| crystal | space group | theory | vibrational Helmholtz free energy at 298 K [meV per atom] |
|---|---|---|---|
| Na2VO(SO4)2 | I4cm, no. 108 | ML-r2SCAN+U | 59 |